| Crystal | Symmetry | System | Functional | Remark | Result |
|---|---|---|---|---|---|
| amorphous titanium zirconium tantalum oxide (Zr/(Ti+Zr+Ta) = 0.28, Ta/(Ti+Zr+Ta) = 0.12) | - | - | ML-r2SCAN+rVV10 | a learned potential made the glass | Young's modulus 124 GPa |
| Sb(0001) on Mg-ended KMgF3(001) (cubic perovskite structure) | - | - | ML-r2SCAN+rVV10 | this method failed a lab check | work of separation 0.2 J/m² |
| amorphous S-Se-As (31 at.% Se and 25 at.% As, balance S) | - | - | ML-r2SCAN with HSE06's shift | a learned potential made the glass; this method failed a lab check | predicted Tauc gap 1.8 eV |
| InBiSc2(BO3)4 | R-3 | - | ML-r2SCAN meta-GGA | - | predicted band gap 4.3 eV |
| Ga4SeS3 | P63/mmc | - | ML-r2SCAN+rVV10 | - | formation energy -0.7 eV/atom |
| interface of AlP0.4375As0.5625 with In0.25Al0.75As0.75P0.25 (substrate: InP(001)) | - | - | ML-HSE06+SOC | this method failed a lab check | hole barrier from the first layer into the second -0.1 eV |
| CaIrZn5 intermetallic | P4/mmm | - | ML-r2SCAN meta-GGA | - | formation energy -0.2 eV/atom |
| lithium scandium zirconium sulfide LiScZrS4 | Imma | (110) face | an ML model of the study of adsorption in HSE06+D4 (starting from r2SCAN's structures) | - | adsorption energy of Cl by HSE06+D4 -0.1 eV |